Machine-learning estimates, not calculations

I4/mcm Hf2Si(001) on Pm-3n V3Si(100) by ML-estimated r²SCAN+rVV10 -> work of separation 4.47 J/m²
ZrW₂(110) [Fd3̄m]/Gd₃NbO₇(100) [Cmcm] interface by ML-estimated r²SCAN+rVV10 (remark: this method failed a lab check: work of separation) -> work of separation 2.72 J/m²
PdCoO₂(011̄2) [R3̄m]/Pt₃Ge₂(100) [Pnma] interface by ML-estimated r²SCAN+rVV10 -> work of separation 2.02 J/m²
Al(100) [Fm3̄m]/MgSe₂(100) [Pa3̄] interface by ML-estimated r²SCAN+rVV10 (remark: this method failed a lab check: work of separation) -> work of separation 1.48 J/m²
SmRh(110) [Pm3̄m]/CoPt(001) [P4/mmm] interface by ML-estimated r²SCAN+rVV10 -> work of separation 3.75 J/m²
VIr₃(111) [Pm3̄m]/SrPd₅(0001) [P6/mmm] interface by ML-estimated r²SCAN+rVV10 -> work of separation 4.39 J/m²
WC(101̄1) [P6̄m2]/Zr₂Ni(211) [I4/mcm] interface by ML-estimated r²SCAN+rVV10 -> work of separation 4.45 J/m²
SrPd₅(0001) [P6/mmm]/MgB₉N(0001) [R3̄m] interface by ML-estimated r²SCAN+rVV10 (remark: this method failed a lab check: work of separation) -> work of separation 3.93 J/m²
CaIn₂P₂(0001) [P6₃/mmc]/La₂O₂Te(101) [I4/mmm] interface by ML-estimated r²SCAN+rVV10 -> work of separation 0.81 J/m²
Pna21 LiB3O5(100) on Pca21 HfO2(110) by ML-estimated r²SCAN+rVV10 -> work of separation 1.65 J/m²
V(111) [Im3̄m]/Sr₃SnO(100) [Pm3̄m] interface by ML-estimated r²SCAN+rVV10 -> work of separation 2.15 J/m²
Ni₃Se₂(101̄1) [R32]/Hf₂Si(001) [I4/mcm] interface by ML-estimated r²SCAN+rVV10 -> work of separation 3.52 J/m²
I4/m Ti5Te4(110) on P42/mnm MgH2(100) by ML-estimated r²SCAN+rVV10 (remark: this method failed a lab check: work of separation) -> work of separation 0.51 J/m²
AgAlO₂(101̄0) [P6₃/mmc]/MgH₂(110) [P4₂/mnm] interface by ML-estimated r²SCAN+rVV10 -> work of separation 1.42 J/m²
Cmc21 Bi2SiO5(110) on R-3c InF3(10-14) by ML-estimated r²SCAN+rVV10 -> work of separation 1.79 J/m²
MgB₂(101̄0) [P6/mmm]/TbZn(100) [Pm3̄m] interface by ML-estimated r²SCAN+rVV10 -> work of separation 3.61 J/m²
Ba₅Ta₄O₁₅(0001) [P3̄m1]/Li₂O(111) [Fm3̄m] interface by ML-estimated r²SCAN+rVV10 -> work of separation 0.71 J/m²
V(110)/V-terminated VB₂(0001) by ML-estimated r²SCAN+rVV10 (remark: this method has passed no lab check, and failed one on pairs that react) -> work of separation 5.48 J/m²
Au(100) [Fm3̄m]/BaSnO₃(110) [Pm3̄m] interface by ML-estimated r²SCAN+rVV10 (remark: this method failed a lab check: work of separation) -> work of separation 1.13 J/m²
Al(111) on LaPO4(010) (monazite structure) by ML-estimated r²SCAN+rVV10 (remark: this method failed a lab check: a work of adhesion's change between two substrates) -> work of separation 0.57 J/m²
MgB₉N(0001) [R3̄m]/BaMg₂Sb₂(0001) [P3̄m1] interface by ML-estimated r²SCAN+rVV10 -> work of separation 1.03 J/m²
Ta₂Ni(101) [I4/mcm]/MgO(100) [Fm3̄m] interface by ML-estimated r²SCAN+rVV10 (remark: this method failed a lab check: work of separation) -> work of separation 1.47 J/m²
RuAl(100) [Pm3̄m]/Pt₂Si(100) [I4/mmm] interface by ML-estimated r²SCAN+rVV10 -> work of separation 4.16 J/m²
W(100) [Im3̄m]/NbIr₃(100) [Pm3̄m] interface by ML-estimated r²SCAN+rVV10 -> work of separation 6.18 J/m²
TiSi₂(111) [Fddd]/HoMg(100) [Pm3̄m] interface by ML-estimated r²SCAN+rVV10 -> work of separation 2.97 J/m²
ZrTe(101̄1) [P6̄m2]/SiO₂(001) [I4̄2d] interface by ML-estimated r²SCAN+rVV10 (remark: this method failed a lab check: work of separation) -> work of separation 2.45 J/m²
Ho(101̄0) [P6₃/mmc]/MgAu(110) [Pm3̄m] interface by ML-estimated r²SCAN+rVV10 -> work of separation 2.31 J/m²
PrHg(111) [Pm3̄m]/MgO₂H₂(0001) [P3̄m1] interface by ML-estimated r²SCAN+rVV10 (remark: this method failed a lab check: work of separation) -> work of separation 0.87 J/m²
LaInO₃(001) [Pnma]/BeS(110) [F4̄3m] interface by ML-estimated r²SCAN+rVV10 -> work of separation 2.11 J/m²
Pd₃Sn(110) [Pm3̄m]/UO₃(110) [Pm3̄m] interface by ML-estimated r²SCAN+rVV10 (remark: this method failed a lab check: work of separation) -> work of separation 1.1 J/m²
Ir₂P(111) [Fm3̄m]/BaF₂(111) [Fm3̄m] interface by ML-estimated r²SCAN+rVV10 (remark: this method failed a lab check: work of separation) -> work of separation 0.44 J/m²
Pa-3 PdSb2(100) on Fm-3m Pd(110) by ML-estimated r²SCAN+rVV10 -> work of separation 3.05 J/m²